* Sr₂PtAs₂ (C2/m, no. 12): ML-r2SCAN bulk modulus B0 59 GPa
* Sc₃AlC₂(10-11) surface (P6₃/mmc, no. 194): ML-LDA γ_surf 1.59 J/m²
* lanthanum orthoantimonate (LaSbO₄) (P2₁/c, no. 14), nitrogen replacing oxygen: ML-r²SCAN with HSE06 band edges (remark: further charges may be stable) (0/1−) acceptor level above the valence band 2.04 eV
* kiddcreekite (Cu₆SnWS₈), nickel replacing copper, in the growth that favours it most: ML-r²SCAN with HSE06 band edges (remark: further charges may be stable) defect formation energy E^f for a mid-gap Fermi level 0.46 eV
* Hf₃Ru₃Si₃F₂ (Pmmn, no. 59): ML-r2SCAN rigidity modulus 82 GPa
* BiAlO₃(10-10) surface (P3m1, no. 156), from the bulk band edges: ML-HSE06 ionisation energy 6.26 eV
* Ta₄CoCu (P4/mcc, no. 124), interstitial tantalum (Taᵢ) diffusion, path: the easiest: ML-r²SCAN on a learned potential's paths Em 0.54 eV
* amorphous Pr2Si2O7 on GaN: ML-r²SCAN with hybrid band edges (remark: a learned potential made the glass; this method failed a lab check; 4f levels left out) conduction-edge offset (insulator relative to the semiconductor) 2.66 eV
* Ti5Fe15Si8Ge2 (P1): ML-r2SCAN rigidity modulus 126 GPa
* CaPd₃O₄(210) surface (Pm-3n, no. 223): ML-r2SCAN γ_surf 1.57 J/m²
* TaNiPt4 (Cmmm): ML-r2SCAN resistivity ρ at 300 K 17.8 μΩ-cm
* Sr3SiC2O4 (Pnma): ML-HSE06 (remark: without LO-TO splitting) ω_max(Γ) 1629 1/cm
* Na4Mg3O5 (P-3): ML-r2SCAN rigidity modulus 47.2 GPa
* Sr3Hf2V4Zn3O18 (I222): ML-r²SCAN+U and HSE06 optical permittivity ε_opt 4.41
* PbSn2GeTe4 (Cm), Ge vacancy: ML-r²SCAN+rVV10 with HSE06 band edges (remark: further charges may be stable) (1+/0) donor level above the valence band 0.01 eV
* BaRh12 (I4/mmm): ML-r²SCAN, quasi-harmonic to first order average linear CTE at 300 K (r2SCAN) 9.4 ×10⁻⁶ K⁻¹
* Mg₂PN₃ (Cmc2₁, no. 36), silicon replacing phosphorus: an ML model of the study of a defect (r²SCAN, against HSE06's band edges, with one trapped carrier's self-interaction removed) (remark: further charges may be stable) formation energy of the defect with the Fermi level at mid-gap, under growth conditions that favour it -0.16 eV
* Cr₂TaB₄(107) surface (Imm2, no. 44): ML-r2SCAN γ_surf 2.81 J/m²
* amorphous ZrO₂/AgOs interface: ML-r2SCAN (remark: a learned potential made the glass) W_sep (unrelaxed) 0.66 J/m²
* ErB₃Ga₂(0001) surface (P6/mmm, no. 191): ML-r2SCAN γ_surf 0.94 J/m²
* amorphous AlTiGeSe (atomic ratio Al:Ti:Ge:Se = 10:8:8:74): ML-r²SCAN+rVV10 (remark: a learned potential made the glass) Young's modulus E 19.0 GPa
* Tl₂₄GeSe₃S₃Br₁₄ (Pnma, no. 62): ML-r2SCAN ε∞ (r2SCAN) 6.92
* La3KGeS7 (P63), K migration by the interstitial mechanism, charge: 1, path: the easiest: ML-HSE06 on a learned potential's paths Em 0.32 eV
* Cu₃Zn₂Ga(11-20) surface (P3m1, no. 156): ML-r2SCAN workfunction 4.73 eV